# Learned estimates of DFT results for materials that may not exist

| Crystal | Symmetry | Theory | Result |
|---|---|---|---|
| BaSc2Zn2 | Cmmm, no. 65 | ML-DFT (r2SCAN) | reflectance at a wavelength of 650 nm 52.7 % |
| La2Tl3Pd5Se5 | Pnma | ML-DFT (r2SCAN) | Debye velocity 1.76 km/s |
| Sr2LaPaP4 | P2/m | ML-r2SCAN+rVV10 | estimated direct band gap with SOC 0.59 eV |
| Sc6VAgSe8 | P2_1/c, no. 14 | ML-DFT (r2SCAN) | highest spin moment in any atom-centred sphere 2.38 Bohr magnetons |
| YTiSnN | P6_3mc, no. 186 | ML-DFT (r2SCAN) | absorption cross section per particle volume (C_abs/V) for a small sphere immersed in water, 700 to 1350 nm 6.04 μm²/μm³ |
| TiGeO4 | I-4m2, no. 119 | ML-DFT (r2SCAN) | peak electromechanical coupling k² of the shear thickness mode 1.5 % |
| Zr3PtO | Pm-3m, no. 221 | ML-DFT (r2SCAN) | transverse acoustic velocity 2.44 km/s |
| Ti8Mo2Mn | C2/m | ML-DFT (r2SCAN) | reflectance at a wavelength of 550 nm 54.9 % |